Note: every value here is a machine-learned estimate of the named method's result; none was calculated or measured. Some random noise has been added.

As for the Sb (0001)/MnP-structured NiSi (111) interface with 5.3 magnesium atoms per square nanometre (remark: this method has passed no lab check, and failed one on pairs that react), the relaxed separation work with ML-r²SCAN+rVV10 comes out at about 1.34 J/m².
Here the film-substrate work of separation (including relaxation, with the impurity remaining on the surface where it is more stable) for Au (001) on rutile-structured ZnF2 (110) with oxygen at an areal density of 9.7 nm^-2 between them (remark: not checked against measurements) is given by ML-r2SCAN as 0.5 J/m².
For elemental silicon-I containing a single tungsten interstitial attached to a vacant site bordered by two C in substitutional positions, ML-HSE06 gives the trapping energy (energy released when the neutral cluster binds one more neutral interstitial) as 3.9 eV.
The film-substrate work of separation (including relaxation, with the impurity remaining on the surface where it is more stable) for the Al3Sc (111)-on-rutile-structured MgF2 (110) interface carrying a sheet density of 5.9e14 carbon atoms per cm² (remark: not checked against measurements), according to ML-r2SCAN, is about 0.6 J/m².
The ML-HSE06 functional places the binding energy (positive if they attract) (between neutral defects) for a nearest-neighbor Cd_Zn–P_Te pair in cubic zinc telluride (ZnTe) (#216) at about 0.5 eV.
Applied to an interstitial tungsten atom held at the vacancy-dopant cluster Ge4V in diamond cubic Si (Fd-3m), ML-HSE06 gives the incremental binding energy (separate cluster and interstitial minus the combined complex, all neutral) as 2.9 eV.
If ML-r2SCAN is used for a single chlorine interstitial at the junction of Ta5B6 and Si (110) (remark: an idealized interface), the resulting bulk-to-interface transfer energy (dopant energy at the best interface site minus that in the semiconductor) is -3.0 eV.
The ML-HSE06 data give the pairing energy (positive = bound) for neutral pair from neutral constituents for the complex formed by yttrium incorporated on the silicon sublattice and hydrogen in an interstitial position in 4H-silicon carbide (P63mc, #186) as 3.1 eV.
The ML-r2SCAN prediction for the bulk-to-interface segregation energy of beryllium on a host lattice site at the Si (111) face beneath a layer of Ir (remark: an idealized interface) is about -1.3 eV.
For a system consisting of an overlayer of CuAu (101) on calcium hexaboride-structured YB6 (111) with 6.1 aluminum atoms per square nanometre at the buried interface (remark: this method has passed no lab check, and failed one on pairs that react), the ML-r²SCAN+rVV10 relaxed separation work is about 1.91 J/m².
If ML-HSE06 is used for the tellurium-nickel pair (TeAs–NiGa) in cubic GaAs, the resulting binding energy of the complex (neutral defects, > 0 is attractive) is 0.8 eV.
Within ML-HSE06, the binding energy (positive if they attract) (between neutral defects) for a pair made of a C self-interstitial and Se replacing C in 3C-SiC (F-43m) comes to 0.6 eV.
